Learned estimates of DFT results for possibly hypothetical materials

## ordered Ga0.25Al0.75As(10-11) surface (space group #156), from the bulk band edges
ML-r2SCAN+rVV10 results
E_vac − E_VBM: 5.32 eV

## ordered Ga0.5Al0.5As(100) surface (space group #26), from the bulk band edges
ML-r²SCAN results
E_vac − E_VBM: 5.35 eV

## Nb6 O11 Si2(01-12) surface (space group #166), from the bulk band edges
ML-r²SCAN results
E_vac − E_VBM: 4.31 eV

## NaAlO2 (sodium aluminum oxide) (space group #41), (101) surface, from the bulk band edges
ML-HSE results
E_vac − E_VBM: 6.84 eV

## CaAgPO4 (space group Cmcm), (010) surface, from the bulk band edges
ML-HSE results
E_vac − E_VBM: 7.48 eV

## Al2 Ge2 O7(1-11) surface (space group #1), from the bulk band edges
ML-HSE results
E_vac − E_VBM: 9.12 eV

## Nb2Ni3S8 (niobium nickel sulfide) (space group #55), (041) surface, from the bulk band edges
ML-HSE results
E_vac − E_VBM: 6.06 eV

## As1 S6 Sb3(10-10) surface (space group #193), from the bulk band edges
ML-HSE results
E_vac − E_VBM: 5.64 eV

## F1 O4 Sn2 V1(111) surface (space group #14), from the bulk band edges
ML-r2SCAN+rVV10 results
E_vac − E_VBM: 5.49 eV

## B2 Bi1 Ga1 O6(001) surface (space group #15), from the bulk band edges
ML-r²SCAN results
E_vac − E_VBM: 6.28 eV

## ZnAlMgF6 (space group C2), (100) surface, from the bulk band edges
ML-r2SCAN+U results
E_vac − E_VBM: 5.81 eV

## Mg5CuO6 (magnesium copper oxide) (space group #12), (131) surface, from the bulk band edges
ML-r2SCAN+U results
E_vac − E_VBM: 4.49 eV

## As3 Ga5 S3(110) surface (space group #25), from the bulk band edges
ML-HSE results
E_vac − E_VBM: 5.90 eV

## Ge2S4F (space group C2), (010) surface, from the bulk band edges
ML-HSE results
E_vac − E_VBM: 7.38 eV

## Y2AuFeO6 (yttrium gold iron oxide) (space group #148), (10-14) surface, from the bulk band edges
ML-HSE results
E_vac − E_VBM: 6.71 eV

## SrO (space group P63/mmc), (0001) surface, from the bulk band edges
ML-HSE results
E_vac − E_VBM: 4.59 eV

## HfF4 (hafnium fluoride) (space group #152), (01-12) surface, from the bulk band edges
ML-r²SCAN results
E_vac − E_VBM: 10.99 eV

## O1 S1 Sr1 Zn1(10-10) surface (space group #186), from the bulk band edges
ML-HSE results
E_vac − E_VBM: 5.77 eV

## S1 Se1 Zr1(131) surface (space group #65), from the bulk band edges
ML-HSE results
E_vac − E_VBM: 6.12 eV

## MgBe2Se3 (magnesium beryllium selenide) (space group #36), (110) surface, from the bulk band edges
ML-HSE results
E_vac − E_VBM: 6.59 eV

## Cs2O (cesium oxide) (space group #225), (110) surface, from the bulk band edges
ML-HSE results
E_vac − E_VBM: 2.49 eV

## Ni3 O5 Si1(0001) surface (space group #148), from the bulk band edges
ML-r2SCAN+rVV10 results
E_vac − E_VBM: 5.02 eV

## Cs2AgRhS4 (cesium silver rhodium sulfide) (space group #70), (011) surface, from the bulk band edges
ML-r2SCAN+rVV10 results
E_vac − E_VBM: 3.81 eV

## BaCuO2 (barium copper oxide) (space group #63), (110) surface, from the bulk band edges
ML-r2SCAN+U results
E_vac − E_VBM: 2.93 eV

## Cu2 Ga1 N4 P1(103) surface (space group #82), from the bulk band edges
ML-HSE results
E_vac − E_VBM: 6.14 eV

## Na3Ba2NbN4 (sodium barium niobium nitride) (space group #15), (100) surface, from the bulk band edges
ML-r²SCAN results
E_vac − E_VBM: 2.23 eV

## Br1 I5 Pa1 Rb2(110) surface (space group #107), from the bulk band edges
ML-HSE results
E_vac − E_VBM: 5.90 eV

## La4Hf3O12 (lanthanum hafnium oxide) (space group #2), (010) surface, from the bulk band edges
ML-r²SCAN results
E_vac − E_VBM: 6.10 eV

## KLi2YCl6 (potassium lithium yttrium chloride) (space group #146), (10-14) surface, from the bulk band edges
ML-r2SCAN+rVV10 results
E_vac − E_VBM: 8.03 eV

## AgCrO2 (silver chromium oxide) (space group #166), (0001) surface, from the bulk band edges
ML-HSE results
E_vac − E_VBM: 4.59 eV

## B1 Mn1 O1 Sb1 Se2(010) surface (space group #11), from the bulk band edges
ML-HSE results
E_vac − E_VBM: 5.33 eV

## Ga2 H16 N8 Na1 Rb1(-121) surface (space group #2), from the bulk band edges
ML-HSE results
E_vac − E_VBM: 5.59 eV